| Crystal | Theory | Remark | Schottky barrier Φ_n [eV] |
|---|---|---|---|
| NbAl3 on ZnO(0001) | ML-r2SCAN with HSE06 band edges | this method failed a lab check | -0.64 |